# Surrogate-model predictions (not first-principles results)

Calculations on tetragonal Zr$_2$Ti$_4$MnRe$_2$ in I422, No. 97 with ML-r2SCAN meta-GGA yield a CIE L* of 80.
With ML-r2SCAN meta-GGA, we obtain for orthorhombic Hf$_{15}$Sc$_5$Al$_6$As$_4$ in Pmc2$_1$, No. 26 a CIE L* of 77.
Calculations on tetragonal Fe$_6$GeRu in P4/mmm, No. 123 with ML-r2SCAN meta-GGA yield a CIE L* of 81.
With ML-r2SCAN meta-GGA, we obtain for tetragonal HfNiAu in P4/mmm, No. 123 a CIE L* of 73.
With ML-r2SCAN meta-GGA, we obtain for tetragonal Sr$_4$PtNi in P4/mmm, No. 123 a CIE L* of 82.
Calculations on Y8MgSe4O3 in R-3m with ML-r2SCAN meta-GGA yield a CIE L* of 74.
With ML-r2SCAN meta-GGA, we obtain for orthorhombic Ir$_2$PdAl$_8$ in Immm, No. 71 a CIE L* of 75.
With ML-r2SCAN meta-GGA, we obtain for cubic HfNbMo$_2$ in Fm-3m, No. 225 a CIE L* of 76.
Calculations on orthorhombic Ag$_2$SbTe in Amm2, No. 38 with ML-r2SCAN meta-GGA yield a CIE L* of 78.
With ML-r2SCAN meta-GGA, we obtain for BaCa4Sr5 in P4/mmm a CIE L* of 87.
With ML-r2SCAN meta-GGA, we obtain for orthorhombic Dy$_3$Cd$_5$ in Cmmm, No. 65 a CIE L* of 78.
Calculations on tetragonal Rh$_4$Pt$_5$Ir in P4/mmm, No. 123 with ML-r2SCAN meta-GGA yield a CIE L* of 91.
With ML-r2SCAN+rVV10, we obtain for SnAsTe in P-3m1 a CIE L* of 82.
Calculations on YAlCu2 in P4/mmm with ML-r2SCAN meta-GGA yield a CIE L* of 79.
With ML-r2SCAN meta-GGA, we obtain for GaFe4Co8B5 in Cmmm a CIE L* of 78.
With ML-r2SCAN meta-GGA, we obtain for orthorhombic ZrVAl in Imma, No. 74 a CIE L* of 79.
With ML-r2SCAN+rVV10, we obtain for rhombohedral PtIrBi$_6$ in R-3, No. 148 a CIE L* of 86.
With ML-r2SCAN meta-GGA, we obtain for tetragonal Ba$_2$PdPt$_4$Zn$_3$ in P-4m2, No. 115 a CIE L* of 77.
Calculations on monoclinic Li$_3$BAs in C2/m, No. 12 with ML-r2SCAN meta-GGA yield a CIE L* of 61.
Calculations on hexagonal Ba$_3$Ga$_5$ in P-62m, No. 189 with ML-r2SCAN meta-GGA yield a CIE L* of 76.
Calculations on CaY7Ni24 in R-3m with ML-r2SCAN meta-GGA yield a CIE L* of 82.
Calculations on rhombohedral BaSrAuAl in R3m, No. 160 with ML-r2SCAN meta-GGA yield a CIE L* of 83.
Calculations on tetragonal La$_4$YScRh$_4$ in I4/mmm, No. 139 with ML-r2SCAN meta-GGA yield a CIE L* of 76.
With ML-r2SCAN meta-GGA, we obtain for tetragonal Ca$_2$Y$_{20}$ScAg$_6$Pd$_5$ in I4/mmm, No. 139 a CIE L* of 78.
Calculations on CaRh3Sb2 in C2/m with ML-r2SCAN meta-GGA yield a CIE L* of 77.
With ML-r2SCAN meta-GGA, we obtain for cubic ScZr$_4$O$_8$ in Fm-3m, No. 225 a CIE L* of 47.
With ML-r2SCAN meta-GGA, we obtain for ScSiNi8Rh2 in Pmma a CIE L* of 83.
With ML-r2SCAN meta-GGA, we obtain for Ti4Au3Al2 in R-3 a CIE L* of 78.
With ML-r2SCAN meta-GGA, we obtain for rhombohedral Ca$_3$Pd$_7$Cu$_2$ in R-3m, No. 166 a CIE L* of 81.
With ML-r2SCAN meta-GGA, we obtain for monoclinic Ba$_8$RuIn$_2$ in Cm, No. 8 a CIE L* of 76.
With ML-r2SCAN meta-GGA, we obtain for Ag6Pd in C2/c a CIE L* of 88.
Calculations on monoclinic Ga$_{10}$BiPd$_4$Pt in C2/m, No. 12 with ML-r2SCAN meta-GGA yield a CIE L* of 85.